Rough figures, taken from calculations and perturbed at random.

Note that the approximate hybrid DFT (HSE06) metastable transition level below conduction band (-6/-7) for the V_Hf–W_Hf center in ordered Hf0.5Zr0.5O2 (Pc, chemically ordered alloy) (remark: some electrons of W_Hf–v_Hf(-7) may be the host's own; W_Hf–v_Hf(-7) may not be converged; W_Hf–v_Hf can rearrange into a lower defect; a level of W_Hf–v_Hf may be missing) is 0.12 eV.
Here the metastable transition level below conduction band (+1/0) for the P_N–F_N center in α-gallium mononitride is given by approximate hybrid DFT (HSE06) as about 1.40 eV.
Entry for Mg on Hf's site next to Y on Zr's site in HfZrO4 (Pc, an ordered alloy): approximate hybrid DFT (HSE06) metastable transition level below conduction band (-2/-3) = 4.1 eV.
In the approximate hybrid DFT (HSE06) description of the Y_Hf–N_O center in hafnium(IV) silicate (I4_1/amd), the metastable transition level below conduction band (+3/+2) is about 5.8 eV.
Result for C on O's site next to C on O's site in beta-Ga2O3 (C2/m) (remark: C_O–C_O(+4) may not be converged; the host may rearrange around C_O–C_O(+4)), approximate hybrid DFT (HSE06) level, metastable transition level below conduction band (+4/+3): about 2.28 eV.
As for the Y_Zr–La_Zr center in ordered Hf0.5Zr0.5O2 (Pc, chemically ordered alloy), the metastable transition level below conduction band (-1/-2) with approximate hybrid DFT (HSE06) comes out at 4.6 eV.
For Si on Hf's site next to Si on Hf's site in HfSiO4 (I41/amd), approximate hybrid DFT (HSE06) gives the metastable transition level below conduction band (-1/-2) as 3.14 eV.
Within approximate hybrid DFT (HSE06), the metastable transition level below conduction band (-1/-2) for the Sc_Zr–Sc_Zr center in baddeleyite (zirconium(IV) oxide) comes to about 4.28 eV.
For the N_O–C_O center in monoclinic zirconium(IV) oxide (remark: a level of C_O–N_O may be missing), approximate hybrid DFT (HSE06) gives the metastable transition level below conduction band (-1/-2) as 1.12 eV.
The approximate hybrid DFT (HSE06) result for the metastable transition level below conduction band (0/-1) of the V_N–C_B center in h-boron nitride (P6_3/mmc) (remark: C_B–v_N can rearrange into a lower defect) is 1.2 eV.
Approximate hybrid DFT (HSE06) puts the metastable transition level below conduction band (-2/-3) for the P_Si–F_O center in disilicon dinitride oxide (Cmc2_1) at about 0.09 eV.
We consider the V_Hf–Zr_Hf center in hafnium(IV) oxide (Pca2_1) (remark: Zr_Hf–v_Hf can rearrange into a lower defect), for which the approximate hybrid DFT (HSE06) metastable transition level below conduction band (-2/-3) is 4.5 eV.
